Machine-learning estimates, not calculations

estimated r2SCAN+rVV10 gives TaSi₂ (101̄0) (P6₄22)/WP₂ (010) (Cmc2₁) a work of separation per unit area of 2.9 J/m². estimated r2SCAN+rVV10 predicts that Rb₂Se (111) (Fm3̄m)/SiO₂ (101) (I4̄2d) has a work of separation per unit area of 0.8 J/m². estimated r2SCAN+rVV10 gives 6H SiC(0001)B on P63/mmc LiO(0001) a work of separation per unit area of 4.9 J/m². estimated r2SCAN+rVV10 predicts that ErMg (110) (Pm3̄m)/CuAl₂ (101) (I4/mcm) has a work of separation per unit area of 2.5 J/m². estimated r2SCAN+rVV10 gives Sn (100) (I4₁/amd)/AgInSe₂ (103) (I4̄2d) (remark: this method failed a lab check: work of separation) a work of separation per unit area of 0.7 J/m². estimated r2SCAN+rVV10 predicts that Ni₂Ge (100) (Pnma)/Tc (0001) (P6₃/mmc) has a work of separation per unit area of 3.7 J/m². estimated r2SCAN+rVV10 predicts that YbIn (111) (Pm3̄m)/V₃S (101) (I4̄2m) has a work of separation per unit area of 2.5 J/m². estimated r2SCAN+rVV10 predicts that GeS (001) (Pnma)/Ba₂ZrS₄ (001) (I4/mmm) has a work of separation per unit area of 0.5 J/m². estimated r2SCAN+rVV10 gives Y₄C₅ (100) (Pbam)/Lu (101̄1) (P6₃/mmc) a work of separation per unit area of 2.3 J/m². estimated r2SCAN+rVV10 predicts that Pm-3m Fe4N(100) on C2/m NbTe2(20-1) has a work of separation per unit area of 1.8 J/m². estimated r2SCAN+rVV10 predicts that K₂O (110) (Fm3̄m)/LaCuOSe (100) (P4/nmm) has a work of separation per unit area of 1 J/m². estimated r2SCAN+rVV10 gives TiB₂ (101̄1) (P6/mmm)/Cr₃Si (100) (Pm3̄n) a work of separation per unit area of 4 J/m². estimated r2SCAN+rVV10 predicts that Al₃Sc (111) deposited on polar orthorhombic hafnia-type ZrO₂ (210) (remark: this method failed a lab check: a work of adhesion's change between two substrates) has an interface separation energy of 1.4 J/m². estimated r2SCAN+rVV10 gives CoAl (110) deposited on TiB (101) (remark: this method has passed no lab check, and failed one on pairs that react) an interface separation energy of 3.4 J/m². estimated r2SCAN+rVV10 gives P63/mmc Tc(10-11) on Pm-3m HfIr3(111) a work of separation per unit area of 5.7 J/m². estimated r2SCAN+rVV10 gives CrI₃ (0001) (R3̄)/CaIn₂P₂ (0001) (P6₃/mmc) a work of separation per unit area of 0.5 J/m². estimated r2SCAN+rVV10 predicts that LaGa₂ (101̄1) (P6/mmm)/BaPdS₂ (110) (Cmcm) (remark: this method failed a lab check: work of separation) has a work of separation per unit area of 1 J/m². estimated r2SCAN+rVV10 predicts that Hf₂Ge (101) (I4/mcm)/ZrRu (100) (Pm3̄m) has a work of separation per unit area of 4.7 J/m². estimated r2SCAN+rVV10 predicts that PtSn (101̄0) (P6₃/mmc)/YbPd (110) (Pm3̄m) has a work of separation per unit area of 2.1 J/m². estimated r2SCAN+rVV10 predicts that NiSb (0001) (P6₃/mmc)/K₂PdCl₄ (100) (P4/mmm) (remark: this method failed a lab check: work of separation) has a work of separation per unit area of 1.1 J/m². estimated r2SCAN+rVV10 predicts that Pb(111) on NbB(111) (CrB structure) (remark: this method has passed no lab check, and failed one on pairs that react) has an interface separation energy of 1.9 J/m². estimated r2SCAN+rVV10 gives LaB₆ (111) (Pm3̄m)/Ni₃Sn₄ (100) (C2/m) a work of separation per unit area of 2 J/m². estimated r2SCAN+rVV10 gives ZrSi (001) (Cmcm)/GaN (112̄0) (P6₃mc) (remark: this method failed a lab check: work of separation) a work of separation per unit area of 2.1 J/m². estimated r2SCAN+rVV10 predicts that P-62m SrAs(10-10) on P-3m1 BaMg2Sb2(0001) has a work of separation per unit area of 0.9 J/m². estimated r2SCAN+rVV10 predicts that Fm-3m Fe3Al(110) on Amm2 BaTiO3(010) (remark: this method failed a lab check: work of separation) has a work of separation per unit area of 1.8 J/m². estimated r2SCAN+rVV10 gives VRh₃ (100) (Pm3̄m)/Ba₃SnO (100) (Pm3̄m) a work of separation per unit area of 2.5 J/m². estimated r2SCAN+rVV10 predicts that MgAg (100) (Pm3̄m)/YSi (111) (Cmcm) has a work of separation per unit area of 1.7 J/m². estimated r2SCAN+rVV10 gives Pm-3m FeCo(110) on P6222 NbSi2(10-10) a work of separation per unit area of 4.1 J/m². estimated r2SCAN+rVV10 gives P63/mcm Hf5Si3(10-10) on Cmcm CrB(010) a work of separation per unit area of 4.6 J/m². estimated r2SCAN+rVV10 gives V (110) (Im3̄m)/PtSn (101̄1) (P6₃/mmc) a work of separation per unit area of 3.7 J/m². estimated r2SCAN+rVV10 gives Immm Ti3B4(001) on Cmcm FeAl6(100) a work of separation per unit area of 3.2 J/m². estimated r2SCAN+rVV10 gives Pd (110) (Fm3̄m)/LaYO₃ (001) (Pnma) (remark: this method failed a lab check: work of separation) a work of separation per unit area of 1.7 J/m².